Approximate values: calculated results with some random noise added.

With the approximate r²SCAN functional, the relative energy E_rel at the gallium site in the 4th atomic plane of GaAs (main interface site as reference) for Cd incorporated on Ga or In sites at the In0.5Ga0.5P/GaAs(001) heterojunction interface (sheet concentration of 1.56×10¹⁴ atoms/cm²) works out to 0.0 eV.
At the approximate r²SCAN level, the (+1/0) defect level above the top of the valence band for the nitrogen–tin complex (N_{O}–Sn_{In}) in IGZO (InGaZnO4) (P2/m, ordered alloy structure) is about 0.3 eV.
In the case of the yttrium–vacancy complex (Y_{Zr}–v_{O}) in zircon (ZrSiO4), the pairing energy (neutral pair from neutral constituents, positive = bound) from approximate HSE06 is about 3.52 eV.
With exchange and correlation described by approximate PBE0, the pairing energy (Li_{Ga}^+1 + Ti_{Ga}^+1 → (Li_{Ga}-Ti_{Ga})^+2, positive = bound) for the lithium–titanium complex (Li_{Ga}–Ti_{Ga}) in β-gallium oxide is about 0.02 eV.
